Machine-learning estimates, not calculations

ML-r2SCAN+rVV10 predicts that P6/mmm HfB<sub>2</sub>(0001) on a P6<sub>3</sub>/mmc AuSn(0001) substrate has a separation work of 3.4 J m-2.
ML-r2SCAN+rVV10 predicts that Fm-3m ThO<sub>2</sub>(111) on a P6<sub>3</sub>/mmc ScAl<sub>3</sub>C<sub>3</sub>(0001) substrate has a separation work of 1.2 J m-2.
ML-r2SCAN+rVV10 predicts that P-3m1 PtSe<sub>2</sub>(0001) on a Cmcm SrSn(010) substrate has a separation work of 1 J m-2.
ML-r2SCAN+rVV10 gives Im-3m Na(110) on a Fdd2 Sr<sub>3</sub>P<sub>4</sub>(100) substrate (remark: this method failed a lab check: work of separation) a separation work of 0.8 J m-2.